None of the values below was calculated or measured; each is a machine-learned estimate of what the named method would yield. Some random noise has been added.

With exchange and correlation described by ML-estimated r2SCAN+rVV10, the work of separation after relaxation for Ag(111) in contact with W2C(101) (ζ-Fe2N structure) across an interface containing oxygen at 2.4 atoms per nm² (remark: this method has passed no lab check, and failed one on pairs that react) is 1.5 J/m².
The interfacial work of separation (both surfaces relaxed, impurity retained by the one that binds it more strongly) that ML-estimated r2SCAN+rVV10 assigns to Al2O3(0001) (corundum structure) covered first with 1.4e15 fluorine atoms per square centimetre and then with Sn(100) (remark: this method failed a lab check: a work of adhesion's change between two substrates) is 1.58 J/m².
As for the Bi(0001)-on-Mo2N(100) (anti-anatase structure) interface carrying 11.9 atoms of hydrogen per square nanometre (remark: this method has passed no lab check, and failed one on pairs that react), the relaxed work of separation (impurity left on the energetically preferred surface) with ML-estimated r2SCAN+rVV10 comes out at 0.5 J/m².
For reference, the ML-estimated r2SCAN+rVV10 relaxed interfacial work of separation for ZrSiO4(101) (zircon structure) coated with Bi(0001), with fluorine at a dose of 1.2e15 cm^-2 at the boundary (remark: this method failed a lab check: a work of adhesion's change between two substrates) is 1.4 J/m².
The ML-estimated r²SCAN functional places the film-substrate work of separation (including relaxation, with the impurity remaining on the surface where it is more stable) for the Au(001)/TiN(001) (rock salt structure) boundary decorated with 10.0 atoms/nm² of chlorine (remark: not checked against measurements) at about 0.2 J/m².
[ML-estimated r²SCAN] The relaxed separation energy per unit area for the Ce(111)/Sr-ended SrHfO3(101) (orthorhombic perovskite structure) interface with 3.8e14 atoms/cm² of magnesium (remark: not checked against measurements) is 1.2 J/m².
When Ag(111) deposited over 6.7 atoms/nm² of carbon on B-ended HfB2(0001) (aluminium diboride structure) (remark: not checked against measurements) is treated with ML-estimated r²SCAN, the work of separation after relaxation is 0.9 J/m².
